Neural-network predictions for known or invented materials

Calculations on the junction between SrTi0.75Sn0.25O3 and PbTiO3, coherently strained to (001)-oriented KTaO3 with an ML model of a dielectric-dependent hybrid with spin–orbit coupling (remark: this method failed a lab check) yield a barrier height for electrons going from SrSn0.25Ti0.75O3 to PbTiO3 of -0.2 eV.
With ML-DFT-r2SCAN, we obtain for Pu3YLi4S8 (R-3m, #166) (remark: without LO-TO splitting) an ω_max(Γ) of 329 cm^-1.
Calculations on a vacant cadmium site in ordered Cd0.5Zn0.5GeP2 (I-4, #82) (in the growth that favours it most) with ML-r2SCAN with HSE06 band edges (remark: further charges may be stable) yield a defect formation energy at mid-gap of 1.5 eV.
Calculations on Na2ZnSnS4 (I-42m) with ML-DFT-r2SCAN yield an εs of 10.